Approximate values from a learned model (not first-principles results):

[ML-r2SCAN with HSE06 band edges] RuAsP [Pmn21], O on P's site (remark: further charges may be stable): charge-state transition level (0/-) referenced to the VBM = 0.74 eV
[ML-DD-RSH-CAM] CaSiAs2S6 [No. 8], vacant Si site (remark: further charges may be stable): charge-state transition level (0/-) referenced to the VBM = 1.86 eV